Rough figures, taken from calculations and perturbed at random

| Formula | Space group | Case | Method | Remark | Result |
|---|---|---|---|---|---|
| wurtzite GaN | P63mc | Ca on the Ga sublattice adjacent to P at a site normally held by N | approximate HSE06 | Ca_Ga–P_N can rearrange into a lower defect | thermodynamic +1/0 level above the valence band 0.91 eV |
| monoclinic HfO2 | - | In on Hf's site next to Zr on Hf's site | approximate HSE06 | - | transition level above valence band (+1/0) 0.49 eV |
| anatase TiO2 | I41/amd | complex of Nb at a Ti site and an Y_Ti substitution | approximate HSE06 | - | +1/0 ionization level above the VBM 1.22 eV |
| bulk 2H-MoS2 | - | nearest-neighbor pair of a V_Mo vacancy and phosphorus at a sulfur site | approximate HSE06 | P_S–v_Mo(0) can rearrange into a lower defect; P_S–v_Mo(-1) can rearrange into a lower defect; P_S–v_Mo can rearrange into a lower defect | transition level above valence band (0/-1) 0.51 eV |
| monoclinic ZrO2 | P21/c | Ta on Zr's site next to a vacancy of O | approximate HSE06 | - | thermodynamic +3/+2 level above the valence band 3.46 eV |
| diamond cubic Si | Fd-3m | Si interstitial directly beside As on the Si sublattice | approximate HSE06 | - | +3/+1 ionization level above the VBM -0.1 eV |
| 2H-WSe2 | - | nearest-neighbor pair of a tungsten vacancy and tantalum in place of one tungsten atom | approximate HSE06 | - | transition level for 0/-1 relative to the VBM 0.85 eV |
| wurtzite ZnO | P63mc | Sn on Zn's site next to a vacancy of Zn | approximate HSE06 | - | transition level above valence band (+1/0) 0.28 eV |
| low quartz (SiO2) | - | nearest-neighbor pair of a fluorine atom at an interstitial site and a nitrogen atom occupying an oxygen site | approximate HSE06 | N_O–F_i can rearrange into a lower defect | thermodynamic charge transition level (0/-1) from the valence band 5.04 eV |
| β-Ga2O3 | - | Li on the Ga sublattice adjacent to one Ca atom in place of a host Ga atom | approximate HSE06 | the host may rearrange around Ca_Ga–Li_Ga(+1) | transition level for +1/0 relative to the VBM 1.08 eV |
| ZB GaAs | - | nearest-neighbour configuration of one Ga atom in place of a host As atom and Mg on the Ga sublattice | approximate HSE06 | - | transition level above valence band (0/-1) -0.01 eV |
| beta-Si3N4 | P63/m | Mg at a site normally held by Si paired with one P atom in place of a host Si atom at nearest-neighbour distance | approximate HSE06 | - | transition level for 0/-1 relative to the VBM 0.85 eV |